{"formula": "RbK2AlP2", "sg": "Ibam", "case": "(110) surface, from the bulk band edges", "xc": "ML-HSE06", "ionization potential (IP) [eV]": 1.92}
{"formula": "Mg2ScAlO5", "sg": "R3m", "case": "(0001) surface, from the bulk band edges", "xc": "ML-r2SCAN+rVV10", "ionization potential (IP) [eV]": 5.41}
{"formula": "Rb2TiP2", "sg": "Ibam", "case": "(321) surface, from the bulk band edges", "xc": "ML-r2SCAN", "ionization potential (IP) [eV]": 2.50}
{"formula": "C5H11ClN4O", "sg": "P21", "case": "(20-1)-oriented surface, from the bulk band edges", "xc": "ML-HSE06", "ionization potential (IP) [eV]": 6.75}
{"formula": "C30H28Co2P6O10", "sg": "P-1", "case": "(001)-oriented surface, from the bulk band edges", "xc": "ML-HSE06", "ionization potential (IP) [eV]": 5.83}
{"formula": "ferric niobate", "sg": "Pnc2", "case": "(013)-oriented surface, from the bulk band edges", "xc": "ML-HSE06", "ionization potential (IP) [eV]": 8.42}
{"formula": "wurtzite-derived Zn2PN3", "case": "(112)-oriented surface, from the bulk band edges", "xc": "ML-HSE06", "ionization potential (IP) [eV]": 6.47}
{"formula": "AgZn2GaTe4", "sg": "I-42m", "case": "(001)-oriented surface, from the bulk band edges", "xc": "ML-HSE06", "ionization potential (IP) [eV]": 5.28}
{"formula": "silver monobromide", "sg": "Fm-3m", "case": "(311)-oriented surface, from the bulk band edges", "xc": "ML-HSE06", "ionization potential (IP) [eV]": 6.60}
{"formula": "Cs2ReCl5F", "sg": "I4mm", "case": "(101) surface, from the bulk band edges", "xc": "ML-r2SCAN+rVV10", "ionization potential (IP) [eV]": 5.72}
{"formula": "bismuth orthoborate", "sg": "Pcca", "case": "(012)-oriented surface, from the bulk band edges", "xc": "ML-r2SCAN", "ionization potential (IP) [eV]": 6.54}
{"formula": "MgAl4O7", "sg": "C2/c", "case": "(100)-oriented surface, from the bulk band edges", "xc": "ML-r2SCAN", "ionization potential (IP) [eV]": 7.83}
{"formula": "NiPtO3", "sg": "R-3", "case": "(21-34)-oriented surface, from the bulk band edges", "xc": "ML-HSE06", "ionization potential (IP) [eV]": 7.28}
{"formula": "Ca5CdO6", "sg": "C2/m", "case": "(51-1)-oriented surface, from the bulk band edges", "xc": "ML-HSE06", "ionization potential (IP) [eV]": 5.12}
{"formula": "CaNb(AsO4)2", "sg": "C2/m", "case": "(001)-oriented surface, from the bulk band edges", "xc": "ML-r2SCAN", "ionization potential (IP) [eV]": 3.39}
{"formula": "ordered GaTe0.5S0.5", "sg": "P3m1", "case": "(10-11)-oriented surface, from the bulk band edges", "xc": "ML-HSE06", "ionization potential (IP) [eV]": 5.23}
{"formula": "U2O3", "sg": "P-3m1", "case": "(0001) surface, from the bulk band edges", "xc": "ML-r2SCAN+U", "ionization potential (IP) [eV]": 3.10}
{"formula": "CuSn(PO4)2", "sg": "C2/c", "case": "(100)-oriented surface, from the bulk band edges", "xc": "ML-HSE06", "ionization potential (IP) [eV]": 9.03}
{"formula": "B2S3", "sg": "Pnma", "case": "(100) surface, from the bulk band edges", "xc": "ML-HSE06", "ionization potential (IP) [eV]": 6.66}
{"formula": "NiIn2O5", "sg": "Cmcm", "case": "(100)-oriented surface, from the bulk band edges", "xc": "ML-r2SCAN+U", "ionization potential (IP) [eV]": 6.06}
{"formula": "dicobalt trisulfate", "sg": "R-3", "case": "(01-12)-oriented surface, from the bulk band edges", "xc": "ML-HSE06", "ionization potential (IP) [eV]": 10.01}
{"formula": "RhSiS", "sg": "P21/c", "case": "(010)-oriented surface, from the bulk band edges", "xc": "ML-r2SCAN", "ionization potential (IP) [eV]": 5.76}
{"formula": "Rh3IrS6", "sg": "P-1", "case": "(100) surface, from the bulk band edges", "xc": "ML-HSE06", "ionization potential (IP) [eV]": 5.95}
{"formula": "HfTaONSe2", "sg": "P21", "case": "(110)-oriented surface, from the bulk band edges", "xc": "ML-r2SCAN", "ionization potential (IP) [eV]": 6.25}
{"formula": "CoVO4", "sg": "Cmcm", "case": "(110)-oriented surface, from the bulk band edges", "xc": "ML-r2SCAN", "ionization potential (IP) [eV]": 9.16}
{"formula": "Ba2NiUO6", "sg": "P21/c", "case": "(10-1)-oriented surface, from the bulk band edges", "xc": "ML-r2SCAN+U", "ionization potential (IP) [eV]": 5.55}
{"formula": "monoclinic lanthanum orthovanadate", "case": "(011)-oriented surface, from the bulk band edges", "xc": "ML-HSE06", "ionization potential (IP) [eV]": 8.45}
{"formula": "Li2Ca(O2)2", "sg": "C2/m", "case": "(201)-oriented surface, from the bulk band edges", "xc": "ML-r2SCAN+rVV10", "ionization potential (IP) [eV]": 4.43}
{"formula": "La2O3", "sg": "P-3m1", "case": "(20-21) surface, from the bulk band edges", "xc": "ML-HSE06", "ionization potential (IP) [eV]": 5.83}
{"formula": "Co3V2O8", "sg": "Cmc21", "case": "(100) surface, from the bulk band edges", "xc": "ML-r2SCAN", "ionization potential (IP) [eV]": 7.04}
{"formula": "BaZrN2", "sg": "P4/nmm", "case": "(001)-oriented surface, from the bulk band edges", "xc": "ML-HSE06", "ionization potential (IP) [eV]": 2.53}
{"formula": "Sr2TeO5", "sg": "C2/c", "case": "(001)-oriented surface, from the bulk band edges", "xc": "ML-r2SCAN", "ionization potential (IP) [eV]": 4.87}